Machine-learning estimates, not calculations

Calculations on Ag at a C site paired with interstitial Co in 4H-SiC with ML-predicted HSE06 (remark: shallow levels aren't counted) yield a E(0/-1) − E_VBM of 1.84 eV.

Calculations on Ca on Si's site next to interstitial H in α-quartz SiO2 with estimated HSE06 (remark: shallow levels aren't counted) yield a 0/-1 ionization level above the VBM of 2.12 eV.

Calculations on the N_O substitutional defect directly beside the Cu_i defect in theta-Al2O3 with ML-predicted HSE06 (remark: shallow levels aren't counted) yield a location of ε(+2/+1) above the valence band edge of 1.51 eV.

With ML-predicted HSE06, we obtain for P in place of one C atom next to interstitial H in C (space group Fd-3m) (remark: shallow levels aren't counted) a +1/0 ionization level above the VBM of 2.22 eV.

Calculations on antimony on the gallium site next to a lithium atom at an interstitial site in β-Ga2O3 (space group C2/m) with ML-HSE06 (remark: shallow levels aren't counted) yield an energy of the +3/+1 transition above the valence band top of 2.97 eV.

Calculations on an As_Hf substitution next to substitutional sodium on the hafnium sublattice in monoclinic HfO2 with ML-predicted HSE06 (remark: shallow levels aren't counted) yield a transition level above valence band (-2/-4) of 3.97 eV.

With surrogate HSE06, we obtain for an extra N atom between lattice sites next to W on the Al sublattice in wurtzite AlN (remark: shallow levels aren't counted) a (+2/+1) level measured from the valence band maximum of 2.13 eV.

Calculations on a complex of Ga substituting for O and the S_O substitutional defect at nearest-neighbour separation in monoclinic ZrO2 with estimated HSE06 (remark: shallow levels aren't counted) yield a transition level above valence band (0/-1) of 3.34 eV.

Calculations on B replacing an In atom paired with substitutional P on the In sublattice in zinc-blende InP with surrogate HSE06 (remark: shallow levels aren't counted) yield a thermodynamic +2/+1 level above the valence band of 0.9 eV.